Estimates for ideal, clean interfaces

We ran ML-estimated r2SCAN+rVV10 on the PtGe2 (110) (Pnnm)/CaSnO3 (010) (Pnma) interface (remark: this method failed a lab check: work of separation) and found that its work of separation (WoS) is 1.18 J m⁻².
We ran ML-estimated r2SCAN+rVV10 on the MgTi2O5 (001) (Cmcm)/GeO2 (10-10) (P3_121) interface and found that its work of separation (WoS) is 2.36 J m⁻².
We ran ML-estimated r2SCAN+rVV10 on the CuTe (001) (Pmmn)/Hf3Al3C5 (0001) (P6_3/mmc) interface and found that its work of separation (WoS) is 1.48 J m⁻².
When the CrO2 (110) (P4_2/mnm)/Mo2C (010) (Pbcn) interface is calculated with ML-estimated r2SCAN+rVV10, the work of separation (WoS) is 2.98 J m⁻².